Estimated by a model fitted to DFT

We ran surrogate HSE06 on a nearest-neighbor pair of substitutional Li on the Hf sublattice and a Be_Hf substitution in Hf0.5Zr0.5O2 in hafnia's polar orthorhombic form, with Hf and Zr in alternate (001) planes and found that its defect-pair binding energy for Be_Hf(-1) + Li_Hf(0) → Be_Hf–Li_Hf(-1) is 1.67 eV. We ran estimated HSE06 on the nearest-neighbour configuration of La substituting for Hf and an interstitial Cu atom in HfO2 (Pca21) (remark: shallow levels aren't counted) and found that its ε(0/-2) referenced to the valence band edge is 4.98 eV.